* ML MoSi2N4 contacted by As(01-12): ML-r2SCAN+rVV10 Wad (unrelaxed) 0.3 J/m²
* RbLaS2(10-14) (R-3m) covered by TiSi(110) (Pnma): ML-r2SCAN+rVV10 with HSE06 band edges (remark: this method failed a lab check) n-type barrier height 0.9 eV
* RbLa2AgSe4 [Cmcm]: ML-DFT-HSE06 estimated energy gap 2.1 eV
* Fm-3m Ir(110) on P63mc InN(0001)A: ML-r2SCAN+rVV10 (remark: this method failed a lab check) ideal work of separation (W_sep) 3.4 J/m²
* HfSn2O6 [Pmmm]: ML-DFT-r2SCAN estimated energy gap 2.3 eV
* Rb2Sc4O7 [P-31m], (2-1-12) surface plane, from the bulk band edges: ML-DFT-r2SCAN ionization potential 4.7 eV
* As44Te21S35 glass: ML-DFT-r2SCAN (remark: a learned potential made the glass) static relative permittivity εr 14
* Al0.68Y0.19Ta0.13O1.226N0.269 glass: ML-DFT-r2SCAN (remark: a learned potential made the glass) energy of formation -2.8 eV/atom